At the ML-HSE06 level, CaBi3Zn4O12 (Im-3) shows an estimated E_g of 0.0 eV.
At the ML-HSE06 level, Ba8P5Br (I-4) shows an estimated E_g of 1.8 eV.
At the ML-HSE06 with spin-orbit coupling level, BaZn3O4 (R-3m) shows an estimated E_g of 2.6 eV.
According to ML-HSE06, MgBe2H6 (C2/c) has an estimated E_g of 5.7 eV.
According to ML-HSE06, MnPS4 (C2/m) has an estimated E_g of 0.3 eV.
At the ML-HSE06 level, CeTi3O8 (R-3) shows an estimated E_g of 3.4 eV.
At the ML-G0W0 with spin-orbit coupling level, AlH2SBr3 (Cmcm) shows an estimated E_g of 6.5 eV.
At the ML-HSE06 level, Bi5Sb2O12 (C2/m) shows an estimated E_g of 0.0 eV.
According to ML-HSE06, CsK3As2O5 (Cm) has an estimated E_g of 4.6 eV.
At the ML-HSE06 level, ZrSc5O8 (C2) shows an estimated E_g of 0.3 eV.
At the ML-HSE06 level, Li3Al3Pd2 (Fm-3m) shows an estimated E_g of 0.0 eV.
According to ML-HSE06, Ba3SbAs (Pm-3m) has an estimated E_g of 0.6 eV.
According to ML-HSE06, YMgAlS4 (Imma) has an estimated E_g of 1.8 eV.
At the ML-HSE06 level, RbAg4Cl7 (Immm) shows an estimated E_g of 0.0 eV.
According to ML-HSE06, Mg2Zn4Fe3Ag3Te12 (I-42m) has an estimated E_g of 1.2 eV.
According to ML-HSE06, SnSe (Pnma) has an estimated E_g of 1.0 eV.
According to ML-HSE06, SrIn2GeO6 (Iba2) has an estimated E_g of 3.2 eV.
According to ML-HSE06, Ca3NS2 (C2/m) has an estimated E_g of 2.0 eV.
According to ML-GW (G0W0 from r²SCAN), ordered Hf0.5Ti0.5O2 (I41/a) has an estimated E_g of 5.3 eV.
According to ML-HSE06, Co2Rh9Zr (P4/mmm) has an estimated E_g of 0.0 eV.
According to ML-HSE06, Ba2ScFeS5 (Cmc21) has an estimated E_g of 2.2 eV.
At the ML-HSE06 level, NaYSe2 (R-3m) shows an estimated E_g of 2.7 eV.
According to ML-HSE06, Li3YBr6 (C2) has an estimated E_g of 5.4 eV.
At the ML-HSE06 level, Y8SnSb5 (I-4) shows an estimated E_g of 0.0 eV.